formula	space group	case	theory	remark	result
Ag2CdGeTe4	I-4	interstitial H	an ML model of the study of a defect (r²SCAN+rVV10, against HSE06's band edges)	further charges may be stable	defect's formation energy in mid-gap, under the growth that favours it 1.6 eV
YSbSe3	P21/m	As interstitial defect, Δμ at the growth limit of lowest defect ΔH_f	ML-r²SCAN+rVV10 with HSE06 band edges	further charges may be stable	formation energy with Fermi level in mid gap 1.4 eV